Output of a DFT surrogate (not first-principles results):

* Cd2Ge3O8 [C2/m], temp. 300 K: ML-r2SCAN κ_L (isotopically pure) 8.3 W/(m·K)
* magnesium arsenide (MgAs4) [P4_12_12]: ML-r2SCAN average LTC at 300 K excluding isotope scattering, from r2SCAN Boltzmann transport calculations 3.2 W/(m·K)
* rubidium lithium manganese sulfide (RbLi7Mn2S6) [P2_1/c], temp. 300 K: ML-r²SCAN+U κ_L (isotopically pure) 1.58 W/(m·K)
* calcium aluminum oxide (Ca2Al2O5) [R3m], temp. 300 K: ML-r2SCAN κ_L (isotopically pure) 5.2 W/(m·K)
* barium protactinium gold oxide (Ba3PaAuO7) [F-43m], temp. 300 K: ML-r2SCAN κ_L (isotopically pure) 2.30 W/(m·K)
* indium aluminum arsenide (In2AlAs3) [Cc], temp. 300 K: ML-r²SCAN+rVV10 κ_L (isotopically pure) 14.7 W/(m·K)
* potassium gold phosphide (K5AuP2) [P6_3/mmc], temp. 300 K: ML-r2SCAN κ_L (isotopically pure) 0.87 W/(m·K)
* Cs2Rb2MgBi2 [P-4m2], at 300 K: ML-r²SCAN+rVV10 κ_L (isotopically pure) 0.49 W/(m·K)
* barium cerium zirconium sulfide (Ba2CeZrS6) [P2_1/c], temp. 300 K: ML-r²SCAN+rVV10 κ_L (isotopically pure) 1.37 W/(m·K)
* SrFe3(PO4)3 [Imma], temp. 300 K: ML-r²SCAN+U κ_L (isotopically pure) 3.8 W/(m·K)
* lithium copper oxide (LiCuO2) [Pmmm], temp. 300 K: ML-r²SCAN+U κ_L (isotopically pure) 19.7 W/(m·K)
* sodium dysprosium sulfide (NaDyS2) [P6_3/mmc]: ML-r2SCAN average LTC at 300 K excluding isotope scattering, from r2SCAN Boltzmann transport calculations 3.9 W/(m·K)
* rubidium copper uranium sulfide (Rb2CuUS4) [Fddd], temp. 300 K: ML-r²SCAN+rVV10 κ_L (isotopically pure) 1.51 W/(m·K)
* cerium hafnium oxide (CeHf3O8) [P1], temp. 300 K: ML-r2SCAN κ_L (isotopically pure) 5.0 W/(m·K)
* bismuth barium vanadium oxide (BiBa2VO6) [P-1]: ML-r2SCAN average LTC at 300 K excluding isotope scattering, from r2SCAN Boltzmann transport calculations 0.95 W/(m·K)
* Cs2Ga2TeSe3 [P1], temperature: 300: ML-r2SCAN average LTC at 300 K excluding isotope scattering, from r2SCAN Boltzmann transport calculations 0.42 W/(m·K)
* beryllium nickel oxide (Be2NiO3) [Cmc2_1]: ML-r2SCAN average LTC at 300 K excluding isotope scattering, from r2SCAN Boltzmann transport calculations 25.3 W/(m·K)
* ordered GeSe0.875S0.125 [Cc]: ML-r²SCAN+rVV10 average LTC at 300 K excluding isotope scattering, from r2SCAN Boltzmann transport calculations 3.5 W/(m·K)
* strontium gadolinium cobalt oxide (SrGdCoO4) [I4mm], temp. 300 K: ML-r²SCAN+U κ_L (isotopically pure) 7.6 W/(m·K)
* potassium protactinium selenide (K3PaSe8) [I-42m]: ML-r²SCAN+rVV10 average LTC at 300 K excluding isotope scattering, from r2SCAN Boltzmann transport calculations 0.54 W/(m·K)
* potassium strontium copper bromide (KSrCuBr4) [P2_1/m], temp. 300 K: ML-r²SCAN+rVV10 κ_L (isotopically pure) 0.45 W/(m·K)
* ZnS2O7 [P-1], temp. 300 K: ML-r2SCAN κ_L (isotopically pure) 1.45 W/(m·K)
* magnesium manganese oxide (Mg5Mn4O9) [Cm], temp. 300 K: ML-r²SCAN+U κ_L (isotopically pure) 9.6 W/(m·K)
* silver europium oxide (AgEuO2) [R-3m], temp. 300 K: ML-r2SCAN κ_L (isotopically pure) 11.9 W/(m·K)
* K7As3S6O4 [Cmc2_1], temp. 300 K: ML-r2SCAN κ_L (isotopically pure) 0.46 W/(m·K)
* K6La3Zn3N2F27 [P42/mmc], at 300 K: ML-r2SCAN κ_L (isotopically pure) 0.88 W/(m·K)
* Li3CaSbO5 [P-1]: ML-r2SCAN average LTC at 300 K excluding isotope scattering, from r2SCAN Boltzmann transport calculations 3.7 W/(m·K)
* hafnium iridium oxide (Hf7IrO16) [P-1], temp. 300 K: ML-r2SCAN κ_L (isotopically pure) 7.3 W/(m·K)
* Eu2Sc4Ge3Te8S4 [Fd-3m], temperature: 300: ML-r²SCAN+rVV10 average LTC at 300 K excluding isotope scattering, from r2SCAN Boltzmann transport calculations 0.76 W/(m·K)
* Sc2O2S [P-3m1], temperature: 300: ML-r²SCAN+rVV10 average LTC at 300 K excluding isotope scattering, from r2SCAN Boltzmann transport calculations 16.4 W/(m·K)
* cesium iridium selenide (CsIrSe2) [P-3m1]: ML-r2SCAN average LTC at 300 K excluding isotope scattering, from r2SCAN Boltzmann transport calculations 6.2 W/(m·K)
* lithium lead sulfide (Li2PbS2) [P-3m1], temp. 300 K: ML-r2SCAN κ_L (isotopically pure) 1.73 W/(m·K)